amorphous Si19.8Mg14.4Ta2.3La1.5O62
functional: an ML model of a learned potential
density: 3.14 g/cm³

Cu3Te2 (space group P21/m), (100) surface
functional: ML-RPBE
adsorption energy of O by RPBE: 1.84 eV

monoclinic Al2Hf6N4O10Sr (space group P2_1, No. 4)
functional: ML-PBEsol
estimated band gap: 2.90 eV

Cmc2_1 Ca3Ti2O7 (110)/Fd-3m MgAl2O4 (111)
functional: ML-r2SCAN+rVV10
remark: this method failed a lab check
work of separation: 2.48 J/m²

rhombohedral Cu5Pd3 (space group R-3m, No. 166)
functional: ML-PBEsol
bulk modulus: 182 GPa

amorphous Zr40Al39Hf21 oxide
functional: ML-r2SCAN with HSE06's shift
remark: a learned potential made the glass; this method failed a lab check
estimated Tauc gap: 5.37 eV

Ge4Pb3Se8I6 (space group P-1)
functional: ML-HSE06
estimated band gap: 2.37 eV

Y3Ti on amorphous SiO2
functional: ML-r²SCAN
remark: a learned potential made the glass
unrelaxed work of separation: 3.59 J/m²